Properties predicted by machine learning for real and hypothetical materials (not simulated directly)

1. Hf$_3$ZrNiN$_6$ in R3m: ML-r2SCAN and HSE06 electronic permittivity 9
2. Cd$_8$Te$_4$Se$_2$SO in Cmcm: ML-r2SCANh static dielectric constant 12
3. CInPO$_6$ in P312: ML-DFT-r2SCAN electronic permittivity 3.4
4. CuFeAsI in P2$_1$/c: ML-r2SCAN+rVV10 formation energy -0.1 eV per atom
5. Ba$_2$AuAl$_2$ in C2/m: ML-DFT-r2SCAN shear modulus 13 GPa
6. film of tetragonal Ir$_3$Si(001) on monoclinic HfS$_3$(001): ML-r2SCAN+rVV10 (remark: this method failed a lab check) work of separation 2.0 J/m²
7. Hf2Sc2SnSe8 in Pc: ML-r2SCAN+rVV10 predicted band gap 0.9 eV
8. LaSb/AlGaN$_2$(0001) interface: ML-DFT-r2SCAN interface energy 1.1 J/m²
9. junction between GaN and In$_x$Ga$_{1-x}$N (x = 0.375) on a (0001) AlN substrate: ML-HSE06+SOC (remark: this method failed a lab check) hole barrier from the first layer into the second -0.5 eV
10. NiZr$_2$S$_4$ in P$\bar{4}$: ML-r2SCAN+rVV10 mean linear thermal expansion at 300 K 10 ppm/K
11. α-W(100)/cubic BAs(110) interface: ML-r2SCAN+rVV10 with HSE06 band edges (remark: this method failed a lab check) electron barrier 1.3 eV
12. TiAl(101)/FeB-structured TiSi(210): ML-r2SCAN+rVV10 (remark: this method failed a lab check) work of separation 3.1 J/m²
13. Ga$_2$SiTe in Pmc2$_1$: ML-G0W0 with spin-orbit coupling predicted band gap 1.1 eV
14. amorphous Si47Ta38Al15 oxynitride with 16% N: ML-DFT-HSE06 (remark: a learned potential made the glass) predicted gap with tail states 3.8 eV
15. amorphous Si46Ge34B20 oxide: ML-r2SCAN with HSE06's shift (remark: a learned potential made the glass; this method failed a lab check) predicted Tauc gap 6.0 eV
16. SmNi12B6 in R-3m, #166: ML-DFT-r2SCAN bulk modulus 218 GPa
17. Hf2Nb2N3 in P42/n: ML-DFT-r2SCAN phonon-limited resistivity at 300 K 43 μΩ cm
18. Bi$_2$Po$_2$S in R$\bar{3}$m: ML-r2SCAN+rVV10 formation energy -0.3 eV per atom
19. YGe$_2$NbO$_8$(118) slab in I$\bar{4}$m2: ML-r2SCAN+rVV10 ionization energy 7.1 eV
20. Na$_3$Li$_3$Lu$_4$S$_9$ in P2/m: ML-DFT-HSE06 static dielectric constant 13
21. amorphous Zn55Si45 oxynitride with 22% N: ML-DFT-r2SCAN (remark: a learned potential made the glass) formation energy -2.1 eV/atom
22. P$_8$Se$_3$S$_9$ in P$\bar{1}$: ML-HSE06+D3 formation energy -0.1 eV per atom
23. amorphous Co71Lu16B9Zr4: ML-DFT-r2SCAN (remark: a learned potential made the glass) formation energy -0.1 eV/atom
24. Ca$_2$Se$_3$ in I4$_1$md: ML-r2SCAN and r2SCAN+rVV10 electronic permittivity 7.4
25. Sr$_2$Ge$_7$O$_{16}$ in P$\bar{4}$b2: ML-r2SCANh predicted band gap 4.9 eV
26. AcLa3C6N12 in C2/m: ML-DFT-r2SCAN static dielectric constant 12
27. Ca(GaF$_4$)$_2$(11$\bar{1}$) slab in C2/m, from the bulk band edges: ML-DFT-HSE06 ionization energy 11.3 eV
28. yttrium(III) phosphate in P$\bar{4}$m2, migration of the O vacancy, ion charge: -2, path: the easiest: ML-r2SCAN on a learned potential's paths migration barrier 0.7 eV
29. YRhAs in I4$_1$md: ML-DFT-r2SCAN phonon-limited resistivity at 300 K 58 μΩ cm
30. single-layer PdS$_2$/Pt(100): ML-r2SCAN+rVV10 with HSE06 band edges (remark: this method failed a lab check) electron barrier 0.7 eV
31. Zr7B3 in R-3m: ML-DFT-r2SCAN shear modulus 53 GPa
32. Ca0.5Pb0.5SnO3/BiLuO3 on SrSnO3(001): an ML model of a dielectric-dependent hybrid+SOC (remark: this method failed a lab check) electron barrier from the first layer into the second 0.8 eV